Machine-learning estimates for materials that may not exist:

[ML-r2SCAN+rVV10] orthorhombic Ag2MgGeTe2S2 (Fmm2, no. 42): atomic volume = 26.5 A^3/atom
[ML-r²SCAN] Mg2TiIn4 (I4/mmm): atomic volume = 22.7 A^3/atom
[ML-r2SCAN+U] monoclinic Mn5Ti3O16 (Cm, no. 8): atomic volume = 10.6 A^3/atom
[ML-r²SCAN] tetragonal CsCo2Ru2 (I4/mmm, no. 139): atomic volume = 22.6 A^3/atom